Estimated by a model fitted to DFT

crystal & functional & remark & work of separation [J/m²] \\
\hline
B2 VTc(110)/tetragonal CdSiAs2(101) & ML-predicted r²SCAN+rVV10 & this method failed a lab check: work of separation & 2.15 \\
cubic Ir(111)/hexagonal MnTe(0001) & ML-predicted r²SCAN+rVV10 & this method failed a lab check: work of separation & 2.05 \\
B2 HoRh(110)/cubic RuAl(110) & ML-predicted r²SCAN+rVV10 & - & 3.56 \\
tetragonal FePd(101)/hexagonal Nb5N6(0001) & ML-predicted r²SCAN+rVV10 & - & 2.56 \\
hexagonal Mg(10-10)/orthorhombic YAlO3(110) & ML-predicted r²SCAN+rVV10 & this method failed a lab check: work of separation & 1.22 \\
hexagonal Ru(10-10)/cuprite Cu2O(110) & ML-predicted r²SCAN+rVV10 & this method failed a lab check: work of separation & 2.77 \\
1T-PdTe2(0001)/fcc Al(110) & ML-predicted r²SCAN+rVV10 & - & 1.11 \\
hexagonal Zr(0001)/hexagonal BaAgSb(0001) & ML-predicted r²SCAN+rVV10 & this method failed a lab check: work of separation & 0.72 \\
P-421c Pd4Se(100) on Pm-3m ScPt3(110) & ML-predicted r²SCAN+rVV10 & - & 3.58 \\
delafossite PtCoO2(01-12)/fcc Pt(110) & ML-predicted r²SCAN+rVV10 & - & 2.66 \\
Pnma TiB(001) on Fm-3m GeTe(111) & ML-predicted r²SCAN+rVV10 & this method failed a lab check: work of separation & 2.29 \\
tetragonal Ba4As2O(001)/cubic BaF2(111) & ML-predicted r²SCAN+rVV10 & - & 0.35 \\